Approximate values: calculated results with some random noise added.

Our approximate r²SCAN estimate of the E(Ga site, 5th atomic layer of GaN) − E(main interface site) for Be in place of Al or Ga at the interface of Al0.25Ga0.75N on GaN(0001) (2.85×10¹⁴ per cm²) is 0.03 eV.
In the approximate r²SCAN description of the complex formed by nitrogen on the oxygen site and an oxygen vacancy in α-aluminum(III) oxide (R-3c), the lowest calculated energy vs. the NN pair (charge +1, separation 3.96 Å) is 0.72 eV.
When N on O's site next to Ti on Hf's site in HfO2 (Pca21) is treated with approximate PBE0, the E(+1/-1) - E_VBM is about 2.98 eV.
In approximate r2SCAN+rVV10 with HSE06 band edges, the barrier height for electrons going from PtSTe to MoSeS associated with a vertical MoSeS/PtSTe heterostructure of monolayers is about -0.3 eV.
Approximate r²SCAN | the complex formed by aluminum on the silicon site and boron on the silicon site in zincblende carborundum | E(0/-1) - E_VBM | 0.0 eV
In the case of InSe on HfNI, the barrier height for electrons going from HfNI to InSe from approximate r2SCAN+rVV10 with HSE06 band edges is 0.21 eV.
Going by approximate HSE06, the complex binding energy (neutral defects, isolated defects minus complex) for Al on Ga's site next to As on N's site in wurtzite GaN (P63mc) should be -0.51 eV.
We report the approximate HSE06 metastable E(0/-1) - E_VBM for Ge on La's site next to Hf on La's site in hexagonal La2O3 (P-3m1) (remark: the host may rearrange around Ge_La–Hf_La(0)) as 4.07 eV.
Using approximate r2SCAN+rVV10 with HSE06 band edges, we find that the barrier height for electrons going from In2Se3-oct to PtSeTe for a vertical PtSeTe/In2Se3-oct heterostructure of monolayers (remark: unreliable, as it has next to no gap) is 1.41 eV.
In the case of H_i at the Si0.75Ge0.25/Si(110) heterointerface (at a coverage of 1.19 × 10¹⁴ atoms cm⁻²) (remark: the alloy is an ordered stand-in), the partitioning energy (bulk Si0.75Ge0.25 minus bulk Si) from approximate HSE06 is -0.16 eV.
This section concerns lithium on the gallium site in β-gallium sesquioxide (C2/m), whose E(-1/-2) - E_VBM in approximate PBE0 is 2.15 eV.
